Within ML-r²SCAN+rVV10 shifted to the HSE06 gap, B2H6N6O2 in Cc is found to have a threshold energy for direct absorption of 10 per micrometer of 5.34 eV.

Within ML-r²SCAN+rVV10 shifted to the HSE06 gap, Fr2Pt3S4 in Fmmm is found to have a threshold energy for direct absorption of 10 per micrometer of 3.16 eV.